{"formula": "Mg5Ti5Al2Ga7", "sg": "P1", "xc": "ML-r2SCAN meta-GGA", "stiffness coefficient c12 [GPa]": 54}
{"formula": "MgZnOS", "sg": "P63mc", "case": "at 300 K", "xc": "ML-r2SCAN meta-GGA", "heat-capacity-weighted anharmonic phonon linewidth as a percentage of frequency": 1.2}
{"formula": "Zr3TiAu4", "sg": "P4mm", "xc": "ML-r2SCAN meta-GGA", "imaginary part of the dielectric constant at a wavelength of 633 nm": 26}
{"formula": "Ag3In2S2", "sg": "R-3m", "xc": "ML-r2SCAN meta-GGA", "phonon free energy at 298 K [meV atom⁻¹]": -59}
{"formula": "LaRe4Si2", "sg": "Cmmm", "case": "(110) surface", "xc": "ML-r2SCAN meta-GGA", "direction-averaged surface stress (tensile positive) [N/m]": 1.3}
{"formula": "AgBe6Al11O24", "sg": "Cm", "xc": "ML-r2SCAN+rVV10", "net magnetization [μB/atom]": 0.00}
{"formula": "CsFe(WO4)2", "sg": "P-3", "xc": "ML-r2SCAN+U", "highest phonon frequency ω_max [1/cm]": 1025}
{"formula": "FeCoIr2", "sg": "I-4m2", "xc": "ML-r2SCAN meta-GGA", "phonon free energy at 600 K [meV atom⁻¹]": -155}
{"formula": "Mg3Bi4Pd4Pt2", "sg": "I4/mmm", "xc": "ML-r2SCAN meta-GGA", "calculated density [g/cm3]": 11}
{"formula": "Na3MnF7", "sg": "Cm", "xc": "ML-r2SCAN+U+rVV10 shifted to the HSE06 gap", "Δn (long-wavelength limit)": 0.027}
{"formula": "CaYGaGeO6", "sg": "Pm", "case": "(001) face", "xc": "ML-r2SCAN meta-GGA", "direction-averaged surface stress (tensile positive) [N/m]": 2.3}
{"formula": "Bi3Ga2AlO9", "sg": "I-43m", "xc": "ML-r2SCAN meta-GGA", "predicted smallest valence-to-conduction band separation at the same k-point [eV]": 3.4}
{"formula": "Ni15GaZn4", "sg": "P4/mmm", "xc": "ML-r2SCAN meta-GGA", "largest principal value of ω_p [eV]": 4.8}
{"formula": "InAl2Sb3", "sg": "P63mc", "case": "H_{i} center", "xc": "ML-r2SCAN+rVV10, against HSE06's band edges", "depth of the defect's deepest level from the nearer band edge [eV]": 0.37}
{"formula": "Ta2Se on top of β-Ga2O3 (100)", "xc": "ML-r2SCAN with HSE06 band edges", "remark": "this method failed a lab check", "barrier height Φ_Bp [eV]": 4.0}
{"formula": "Na4Ca3BeP4", "sg": "C2", "xc": "ML-r2SCAN meta-GGA", "phonon band center [1/cm]": 203}